Rough figures, taken from calculations and perturbed at random

- β-Si3N4, vacant Si site beside a C atom occupying a Si site: approximate HSE06 (remark: C_Si–v_Si(+2) can rearrange into a lower defect; the host may rearrange around C_Si–v_Si(+2); C_Si–v_Si can rearrange into a lower defect; v_Si can rearrange into a lower defect) Fermi-level-dependent binding energy at the valence band's top 2.72 eV
- α-quartz SiO2, C in place of one O atom paired with a K atom at an interstitial site: approximate HSE06 (remark: the host may rearrange around K_i(-1)) binding energy (positive if they attract) (Fermi level at the conduction band's bottom) 0.96 eV
- theta-Al2O3, Hf_Al-Hf_Al complex: approximate HSE06 pair binding energy for a Fermi level at mid-gap -0.56 eV
- wurtzite ZnO, S on the O sublattice as a nearest neighbour of Cu occupying one Zn site: approximate HSE06 (remark: Cu_Zn–S_O(+4) may not be converged; Cu_Zn–S_O can rearrange into a lower defect; the host may rearrange around S_O(+2)) defect-pair binding energy for Cu_Zn(+1) + S_O(+2) + h⁺ → Cu_Zn–S_O(+4) 1.27 eV
- HfO2 (Pca21), complex of substitutional Y on the Hf site and the Ti-on-Hf substitution at nearest-neighbour separation: approximate HSE06 binding energy (positive if they attract) (Ti_Hf(0) + Y_Hf(0) → Ti_Hf–Y_Hf(0)) 0.41 eV
- wurtzite GaN (P63mc), As at a site normally held by N as a nearest neighbour of the Mn_Ga substitutional defect: approximate HSE06 neutral complex dissociation energy 0.8 eV
- monoclinic ZrO2 (P21/c), C on the O sublattice next to an extra F atom between lattice sites: approximate HSE06 (remark: C_O–F_i(+3) can rearrange into a lower defect; C_O–F_i can rearrange into a lower defect; F_i can rearrange into a lower defect) binding energy (positive if they attract) (Fermi level at mid-gap) 2.32 eV